Machine-learning estimates, not calculations

Compound	Space group	System	Theory	Remark	Result
m-HfO2	-	F_i-Na_i pair	ML-estimated hybrid DFT (HSE06)	-	E_bind (F_i⁻¹ + Na_i⁺¹ -> (F_i-Na_i)⁰, isolated defects minus complex) 0.67 eV
alpha-quartz SiO2	-	Hf_Si-Zn_Si pair	ML-hybrid DFT (HSE06)	shallow levels aren't counted	acceptor ionization energy (0/-1) 2.35 eV
3C-SiC	-	Ca_C-Zn_C pair	ML-hybrid DFT (HSE06)	-	E_bind (neutral defects, isolated defects minus complex) 2.35 eV
α-Al2O3	R-3c	Ca on Al's site next to I on O's site	estimated hybrid DFT (HSE06)	-	E_bind (Ca_Al⁻¹ + I_O⁺¹ -> (Ca_Al-I_O)⁰, isolated defects minus complex) 1.05 eV
wurtzite AlN	-	Ge_Al-Cl_i pair	surrogate hybrid DFT (HSE06)	-	E_bind (EF at midgap, isolated defects minus complex) -0.06 eV
diamond cubic Si	Fd-3m	Ag on Si's site next to Bi on Si's site	ML-estimated hybrid DFT (HSE06)	-	E_bind (Ag_Si⁰ + Bi_Si⁺¹ -> (Ag_Si-Bi_Si)⁺¹, isolated defects minus complex) 0.38 eV
HfSiO4	I41/amd	Zn on Hf's site next to interstitial Co	ML-predicted hybrid DFT (HSE06)	shallow levels aren't counted	transition level ε(+2/+1) measured from the VBM 0.26 eV
hexagonal BN	-	Sn_B-H_i pair	surrogate hybrid DFT (HSE06)	shallow levels aren't counted	transition level ε(0/-2) measured from the VBM 5.19 eV
CaF2	Fm-3m	W on Ca's site next to Zn on Ca's site	estimated hybrid DFT (HSE06)	shallow levels aren't counted	transition level ε(-2/-3) measured from the VBM 8.81 eV
bixbyite In2O3	Ia-3	S on O's site next to Sn on In's site	estimated hybrid DFT (HSE06)	-	E_bind (Fermi level at the host's own trapped hole's level, isolated defects minus complex) -1.85 eV
orthorhombic Si2N2O	#36	Ru_i migration, q = +3	ML-predicted DFT (r2SCAN)	-	migration barrier 1 eV
monoclinic ZrO2	#14	Sn_Zr-Li_i pair	surrogate hybrid DFT (HSE06)	-	E_bind (Sn_Zr⁰ + Li_i⁺¹ -> (Sn_Zr-Li_i)⁺¹, isolated defects minus complex) 0.22 eV
zinc-blende GaAs	F-43m	interstitial Ga next to interstitial Mn	surrogate hybrid DFT (HSE06)	-	E_bind (Ga_i⁺¹ + Mn_i⁰ -> (Ga_i-Mn_i)⁺¹, isolated defects minus complex) 0.55 eV
bulk 2H-WSe2	#194	Br_i migration, q = -1	estimated hybrid DFT (HSE06)	-	migration barrier 1.27 eV
zinc-blende ZnTe	-	Be_Zn-Ta_Zn pair	ML-hybrid DFT (HSE06)	-	E_bind (Be_Zn⁰ + Ta_Zn⁺¹ -> (Be_Zn-Ta_Zn)⁺¹, isolated defects minus complex) 0.12 eV
β-Ga2O3	-	Al_Ga-Fe_Ga pair	surrogate hybrid DFT (HSE06)	-	E_bind (neutral defects, isolated defects minus complex) 0 eV
cubic BAs	-	Re_B-V_As pair	ML-hybrid DFT (HSE06)	-	E_bind (neutral defects, isolated defects minus complex) 3.07 eV
ordered Hf0.5Zr0.5O2	#7	Ga_Zr-Te_O pair, an ordered alloy	ML-hybrid DFT (HSE06)	-	E_bind (Ga_Zr⁺¹ + Te_O⁺⁶ -> (Ga_Zr-Te_O)⁺⁷, isolated defects minus complex) 2.91 eV
CdTe	F-43m	Sn migration by the interstitial mechanism, zinc-blende, charge +4	ML-estimated DFT (r2SCAN)	-	migration barrier 1.3 eV
wurtzite GaN	P63mc	S on N's site next to interstitial Mn	ML-hybrid DFT (HSE06)	-	E_bind (S_N⁺¹ + Mn_i⁰ -> (S_N-Mn_i)⁺¹, isolated defects minus complex) -0.11 eV
rhombohedral LaAlO3	R-3c	Na on Al's site next to Ti on La's site	ML-predicted hybrid DFT (HSE06)	shallow levels aren't counted	transition level ε(+3/+2) measured from the VBM 0.05 eV
wurtzite ZnO	#186	Ta_Zn-Ni_i pair	ML-predicted hybrid DFT (HSE06)	-	E_bind (Ta_Zn⁺¹ + Ni_i⁰ + e⁻ -> (Ta_Zn-Ni_i)⁰, isolated defects minus complex) 0.24 eV
Ge-I	-	F_i-N_i pair	ML-estimated hybrid DFT (HSE06)	-	E_bind (neutral defects, isolated defects minus complex) 1.59 eV
cubic GaSb	-	Lu_Ga-Li_i pair	ML-estimated hybrid DFT (HSE06)	-	E_bind (EF at the VBM, isolated defects minus complex) 0.1 eV